1L ZrS2 supported on In(101) by ML-r2SCAN+rVV10 with HSE06 band edges (remark: this method failed a lab check) => electron barrier 0.28 eV
ScAlGeTe (P-3m1), (0001) surface by ML-r2SCAN+rVV10 => work function 5.63 eV
ReSi23O48 (P1) by ML-DFT (r2SCAN) => mean electron mass 36 electron masses
tetragonal SrSeO4 (strontium selenate) (#88) by ML-r2SCAN, quasi-harmonic to first order => mean linear thermal expansion at 300 K by r2SCAN 13.6 10⁻⁶/K
La4CoCu2Ni7Ge6 (P3m1) by ML-DFT-PBEsol => resistivity at 300 K 64 μΩ cm
rhombohedral OTi3 (#166) by ML-DFT (r2SCAN) => energy of formation -1.50 eV per atom
rhombohedral Ac3CeCs3S8 (#166) by ML-r2SCAN+rVV10 => hole mass 1.95 m_e
amorphous H65Si35 at 2.441 g/cm³ by ML-r2SCAN+rVV10 (remark: a learned potential made the glass) => formation energy 0.22 eV/atom
tetragonal AsBe3Li3O12P2 (#139) by ML-DFT (r2SCAN) => electronic permittivity 2.70
amorphous Ti65Nb31Si4 oxide by ML-r2SCAN+rVV10 (remark: a learned potential made the glass) => density 4.08 g/cm³
In0.1875Ga0.8125As0.6875Sb0.3125/Al0.625Ga0.375As0.8125Sb0.1875 on GaAs(001) by ML-HSE06 + SOC (remark: this method failed a lab check) => hole barrier from the first layer into the second 0.55 eV
Pd(111)/VSi-terminated V3Si(001) (A15 type) by ML-r2SCAN+rVV10 (remark: this method failed a lab check) => work of separation 4.84 J/m²